Rough figures, taken from calculations and perturbed at random

compound & symmetry & system & method & remark & result \\
\hline
monoclinic HfO2 & P21/c & Ca on Hf's site next to Ta on Hf's site & approximate HSE06 & the host may rearrange around Ca_Hf(0) & binding energy (positive if they attract) (between neutral defects) 3.17 eV \\
wurtzite GaN & P63mc & F on N's site next to Ge on Ga's site & approximate HSE06 & - & binding energy (positive if they attract) (F_N(+2) + Ge_Ga(+1) → F_N–Ge_Ga(+3)) -1.57 eV \\
4H-CSi & - & magnesium-boron pair (Mg$_{Si}$–B$_{C}$) & approximate HSE06 & B_C–Mg_Si can rearrange into a lower defect & binding energy (positive if they attract) (Fermi level at mid-gap) 0.27 eV \\
α-Al$_2$O$_3$ & - & vacancy-carbon pair (V$_{Al}$–C$_{Al}$) & approximate HSE06 & C_Al–v_Al(-3) may not be converged; v_Al can rearrange into a lower defect & binding energy (positive if they attract) (C_Al(0) + v_Al(-3) → C_Al–v_Al(-3)) 0.92 eV \\
quartz (O$_2$Si) & P3$_2$21 & tin-gallium pair (Sn$_{Si}$–Ga$_{Si}$) & approximate HSE06 & - & binding energy (positive if they attract) (Ga_Si(0) + Sn_Si(0) → Ga_Si–Sn_Si(0)) 0 eV \\
diamond cubic Si & Fd-3m & Se on Si's site next to Zn on Si's site & approximate HSE06 & - & binding energy (positive if they attract) (Fermi level at mid-gap) 1.94 eV \\
monoclinic ZrO2 & P21/c & Mg on Zr's site next to Mg on Zr's site & approximate HSE06 & - & binding energy (positive if they attract) (Mg_Zr(-2) + Mg_Zr(0) → Mg_Zr–Mg_Zr(-2)) 0.83 eV \\